Learned estimates of DFT results for materials that may not exist (not first-principles results).

With ML-r2SCAN meta-GGA, we obtain for orthorhombic H2Mo2O7 in Cmce, no. 64 a phonon free energy at 1000 K of -141 meV atom⁻¹.
With ML-r2SCAN meta-GGA, we obtain for hexagonal BaGa2N2 in P6_3/mmc, no. 194 a phonon free energy at 1000 K of -295 meV atom⁻¹.
With ML-r2SCAN meta-GGA, we obtain for monoclinic Ba2YSbO6 in P2_1/c, no. 14 a phonon free energy at 1000 K of -282 meV atom⁻¹.
Calculations on orthorhombic TiCdAg2Se2S2 in Amm2, no. 38 with ML-r2SCAN meta-GGA yield a phonon free energy at 1000 K of -464 meV atom⁻¹.
With ML-r2SCAN meta-GGA, we obtain for monoclinic MgZr2Ta2Ga2Sn in Cm, no. 8 a phonon free energy at 1000 K of -391 meV atom⁻¹.
With ML-r2SCAN meta-GGA, we obtain for monoclinic Ba3Ta3Nb3Ge2Pd2O26 in C2/c, no. 15 a phonon free energy at 1000 K of -221 meV atom⁻¹.
Calculations on cubic TaAl11GaRh in Fm-3m, no. 225 with ML-r2SCAN meta-GGA yield a phonon free energy at 1000 K of -313 meV atom⁻¹.
Calculations on cubic CuSc5Te8 in F-43m, no. 216 with ML-r²SCAN+rVV10 yield a phonon free energy at 1000 K of -467 meV atom⁻¹.
Calculations on SrSi3Ag2Ge8Te12Se4 in P-1 with ML-r²SCAN+rVV10 yield a phonon free energy at 1000 K of -497 meV atom⁻¹.
With ML-r²SCAN+rVV10, we obtain for orthorhombic Mg3MnSe4 in Pmn2_1, no. 31 a phonon free energy at 1000 K of -393 meV atom⁻¹.
With ML-r2SCAN meta-GGA, we obtain for Li2Si10H10 in P6422 a phonon free energy at 1000 K of -88 meV atom⁻¹.
Calculations on rhombohedral ScZrP2 in R-3m, no. 166 with ML-r2SCAN meta-GGA yield a phonon free energy at 1000 K of -298 meV atom⁻¹.
Calculations on Mg2Al2Se4S in P-3m1 with ML-r²SCAN+rVV10 yield a phonon free energy at 1000 K of -355 meV atom⁻¹.
Calculations on orthorhombic CsTlCuF6 in Imma, no. 74 with ML-r2SCAN meta-GGA yield a phonon free energy at 1000 K of -381 meV atom⁻¹.
With ML-r²SCAN+rVV10, we obtain for rhombohedral PbGe3Te4 in R3m, no. 160 a phonon free energy at 1000 K of -548 meV atom⁻¹.
Calculations on trigonal RhSi2O(PO4)3 in P321, no. 150 with ML-r2SCAN meta-GGA yield a phonon free energy at 1000 K of -119 meV atom⁻¹.
Calculations on C15H16N2O6 in P21 with ML-r²SCAN+rVV10 yield a phonon free energy at 1000 K of 44 meV atom⁻¹.
With ML-r2SCAN meta-GGA, we obtain for monoclinic Li2Nb3O5Cl7 in C2/c, no. 15 a phonon free energy at 1000 K of -312 meV atom⁻¹.
Calculations on Mn2PdSe2S2 in P-1 with ML-r²SCAN+rVV10 yield a phonon free energy at 1000 K of -394 meV atom⁻¹.
With ML-r2SCAN meta-GGA, we obtain for Cs16Al3BiRhO14 in P-31c a phonon free energy at 1000 K of -428 meV atom⁻¹.
With ML-r2SCAN meta-GGA, we obtain for ZnCdGe2P4 in I-4 a phonon free energy at 1000 K of -328 meV atom⁻¹.
With ML-r2SCAN meta-GGA, we obtain for tetragonal Pt2SeO in P-4m2, no. 115 a phonon free energy at 1000 K of -342 meV atom⁻¹.
Calculations on tetragonal LiSrP in P4/mmm, no. 123 with ML-r²SCAN+rVV10 yield a phonon free energy at 1000 K of -336 meV atom⁻¹.
With ML-r2SCAN meta-GGA, we obtain for orthorhombic Zr10Cu3Si5Au2 in Pmmn, no. 59 a phonon free energy at 1000 K of -369 meV atom⁻¹.
With ML-r2SCAN meta-GGA, we obtain for monoclinic BaSrCu2O3 in C2/m, no. 12 a phonon free energy at 1000 K of -348 meV atom⁻¹.
With ML-r2SCAN meta-GGA, we obtain for orthorhombic Cu4O(AsO4)2 a phonon free energy at 1000 K of -225 meV atom⁻¹.
With ML-r²SCAN+rVV10, we obtain for tetragonal MgB2Se4 in I-4, no. 82 a phonon free energy at 1000 K of -295 meV atom⁻¹.
Calculations on cubic VPd3 in Pm-3m, no. 221 with ML-r2SCAN meta-GGA yield a phonon free energy at 1000 K of -410 meV atom⁻¹.
With ML-r2SCAN meta-GGA, we obtain for CaIr2O6 in P-31m a phonon free energy at 1000 K of -214 meV atom⁻¹.
With ML-r2SCAN meta-GGA, we obtain for cubic LuAgGa in F-43m, no. 216 a phonon free energy at 1000 K of -500 meV atom⁻¹.
With ML-r2SCAN meta-GGA, we obtain for Ba2PdGe2 in C2/m a phonon free energy at 1000 K of -527 meV atom⁻¹.
Calculations on monoclinic Cu2CdSnAs2S2 in C2, no. 5 with ML-r²SCAN+rVV10 yield a phonon free energy at 1000 K of -417 meV atom⁻¹.